Machine-learning estimates, not calculations

crystal & method & remark & work of separation [J/m²] \\
\hline
P6/mmm YGa2(0001) on Pm-3m TmAu(111) & ML-estimated r2SCAN+rVV10 & - & 2.4 \\
δ-NbN(100)/tetragonal PtS(001) & ML-estimated r2SCAN+rVV10 & this method failed a lab check: work of separation & 1.14 \\
MoSi2-type TaNi$_{2}$(001)/trigonal PtS$_{2}$(0001) & ML-estimated r2SCAN+rVV10 & this method failed a lab check: work of separation & 2.11 \\
cubic HfRu(100)/trigonal Er$_{2}$O$_{2}$Se(0001) & ML-estimated r2SCAN+rVV10 & this method failed a lab check: work of separation & 2.59 \\
hexagonal Nb$_{3}$Se$_{4}$(10$\bar{1}$0)/bcc Nb(100) & ML-estimated r2SCAN+rVV10 & - & 2.26 \\
tetragonal Ir$_{3}$Si(110)/orthorhombic RuB$_{2}$(110) & ML-estimated r2SCAN+rVV10 & - & 4.82 \\
tetragonal potassium tetrachloroplatinate (001) with a bct indium (110) overlayer & ML-estimated r2SCAN+rVV10 & this method failed a lab check: work of separation & 0.22 \\
Fm-3m YSe(100) on P42/mbc PdSe(001) & ML-estimated r2SCAN+rVV10 & this method failed a lab check: work of separation & 2.37 \\
cubic TaN(100)/tetragonal Zr$_{9}$S$_{2}$(001) & ML-estimated r2SCAN+rVV10 & - & 3.36 \\
Fm-3m CoSi2(110) on I-42d CuGaS2(110) & ML-estimated r2SCAN+rVV10 & this method failed a lab check: work of separation & 1.63 \\
I4/mcm SrS2(001) on P-4m2 CdZnTe2(112) [zincblende (110)] & ML-estimated r2SCAN+rVV10 & - & 0.6 \\
F-43m DyNiSb(110) on Pnma Sb2S3(100) & ML-estimated r2SCAN+rVV10 & - & 1.21 \\
α2-Ti$_{3}$Al(0001)/tetragonal NdOBr(001) & ML-estimated r2SCAN+rVV10 & this method failed a lab check: work of separation & 0.59 \\
brownmillerite Ba$_{2}$In$_{2}$O$_{5}$(100)/tetragonal AgAlSe$_{2}$(101) & ML-estimated r2SCAN+rVV10 & - & 2.61 \\
trigonal PtSe$_{2}$(0001)/tetragonal VNi$_{3}$(101) & ML-estimated r2SCAN+rVV10 & - & 2.58 \\
cubic Li$_{2}$Se(110)/cubic BaSnO$_{3}$(110) & ML-estimated r2SCAN+rVV10 & - & 1.37 \\